1. BaCeN2 in P63/mmc, interstitial H, in the growth that favours it most: ML-r2SCAN with HSE06 band edges (remark: further charges may be stable) formation energy with Fermi level in mid gap 0.10 eV
2. MgZn4Se5 in I-4, Mn substituting for Mg: an ML model of the study of a defect (r2SCAN, against HSE06's band edges) (remark: further charges may be stable) defect's formation energy in mid-gap, under the growth that favours it -0.13 eV
3. Sr4AlNbO8 in P21/c, Pt substituting for Nb, Δμ at the growth limit of lowest defect ΔH_f: ML-r2SCAN with HSE06 band edges (remark: further charges may be stable) formation energy with Fermi level in mid gap -0.64 eV
4. xenotime-type LuAsO4, O vacancy, Δμ at the growth limit of lowest defect ΔH_f: ML-r2SCAN with HSE06 band edges (remark: further charges may be stable) formation energy with Fermi level in mid gap 0.83 eV
5. BAsO4 in P3121, N on O's site, in the growth that favours it most: ML-r2SCAN with HSE06 band edges (remark: further charges may be stable) formation energy with Fermi level in mid gap 4.29 eV
6. Ag2HgSiS4 in Pmn21, Hg antisite on the Ag site, Δμ at the growth limit of lowest defect ΔH_f: ML-r2SCAN with HSE06 band edges (remark: further charges may be stable) formation energy with Fermi level in mid gap 0.17 eV
7. Cd3BeTe4 in I-42m, Sb substituting for Te, Δμ at the growth limit of lowest defect ΔH_f: ML-r2SCAN+rVV10 with HSE06 band edges (remark: further charges may be stable) formation energy with Fermi level in mid gap 0.51 eV
8. K3SnPo3 in P21/c, Te in an interstitial position: an ML model of the study of a defect (r2SCAN+rVV10, against HSE06's band edges) (remark: further charges may be stable) defect's formation energy in mid-gap, under the growth that favours it 1.15 eV